Estimates, from a fitted model

ML-estimated enthalpy of formation [eV/atom]:
PbCu is 0.04
iridium tetrafluoride is -1.48
AgIn is -0.07
Na2RbClO3 is -1.25
Rh3Ni is 0.00
Si3Rh is -0.15
ReO4 is -1.37
Gd4Ho2O9 is -3.82